Q: What does ML-r2SCAN+rVV10 give for ML MoSi2N4 supported on NbN(100)?
A: The work of separation without relaxation is 0.7 J m-2.

Task: estimate the ML-r2SCAN result for amorphous Fe57P23Sn20 (remark: a learned potential made the glass; the modulus is about 15% above a fully relaxed glass's).
Answer: Young's modulus E 97 GPa

Q: What does ML-r2SCAN give for Pd alloyed with N (T = 700 K)?
A: The grain boundary segregation free energy is -0.3 eV.

Task: estimate the ML model of the study of a defect (r2SCAN, against HSE06's band edges) result for a B-for-Si substitution (B_Si) in tetragonal Ge3Si (P-4m2, No. 115) (remark: further charges may be stable).
Answer: defect formation energy at mid-gap under the most favorable growth conditions 0.7 eV

Q: What does ML-r2SCAN+rVV10 give for amorphous Ta52Si26Ti22 oxide (remark: a learned potential made the glass)?
A: The per-atom formation energy is -3.1 eV/atom.

Task: estimate the ML-r2SCAN result for Al alloyed with Ir (T = 750 K).
Answer: grain boundary segregation free energy -0.6 eV

Q: What does ML-r2SCAN give for amorphous Al2O3 with a crystalline W3TaC4 overlayer (remark: a learned potential made the glass)?
A: The ideal work of separation with unrelaxed surfaces is 1.3 J m-2.

Task: estimate the ML-r2SCAN and HSE06 result for rhombohedral SrIrF6 (R-3, No. 148).
Answer: high-frequency relative permittivity 2.3

Q: What does ML-r2SCAN give for tetragonal La5Ga5Cu2Ni2 (P4/m, No. 83)?
A: The estimated energy gap is 0.0 eV.

Q: What does ML-r2SCAN give for the dilute limit of Rh doping in aluminium?
A: The enthalpy of solution from the pure element is -2.2 eV.

Q: What does ML-r2SCAN give for tetragonal La5GaGe2 (I4/mcm, No. 140)?
A: The estimated energy gap is 0.0 eV.

Task: estimate the ML model of a dielectric-dependent hybrid+SOC result for PbGeO3/KTaO3 on NdScO3(001) (remark: this method failed a lab check).
Answer: conduction band offset Ec(second layer) − Ec(first layer) 1.9 eV

Q: What does ML-r2SCAN give for a (121)-oriented surface of orthorhombic Ta3Ge (Pnma, No. 62)?
A: The surface energy γ is 2.5 J m-2.

Task: estimate the ML-r2SCAN+rVV10 result for Pd(111) on Ta2Si(101) (CuAl2 structure) (remark: this method failed a lab check).
Answer: ideal work of separation 4.9 J m-2

Task: estimate the ML-r2SCAN result for monoclinic YTm2Cu12Au3 (Pc, No. 7).
Answer: modulus of rigidity (G) 43 GPa

Q: What does ML-r2SCAN give for the (01-1) surface of Ag6Al5 (P-1)?
A: The surface energy γ is 0.9 J m-2.

Task: estimate the ML-r2SCAN result for monoclinic Rb3Sr2Nb3Te3O22 (P21/c, No. 14).
Answer: me* 2.0 mₑ

Task: estimate the ML-r2SCAN+rVV10 result for triclinic C20H20O6 (P-1, No. 2).
Answer: hole effective mass 7 mₑ

Task: estimate the ML-optB88-vdW result for GeSe (Pnma).
Answer: E_f -0.2 eV/atom

Task: estimate the ML-r2SCAN result for melt-quenched amorphous Ge0.81Al0.19O1.433N0.315 (remark: a learned potential made the glass).
Answer: ΔE_form -2.0 eV/atom

Task: estimate the ML-r2SCAN+U result for Cs2La3FeCoO9 (P-1).
Answer: E_f -2.5 eV/atom

Q: What does ML-r2SCAN+rVV10 give for melt-quenched amorphous 84.4ZrO2–9.2P2O5–6.4B2O3 (mol%) (remark: a learned potential made the glass)?
A: The Young's modulus E is 109 GPa.

Task: estimate the ML-r2SCAN+U result for orthorhombic Rb2V3Ag4O9 (Immm, No. 71).
Answer: modulus of rigidity (G) 21 GPa

Task: estimate the ML-r2SCAN+rVV10 with HSE06 band edges result for the Os(0001)/V2O5(001) interface.
Answer: n-type Schottky barrier height 0.5 eV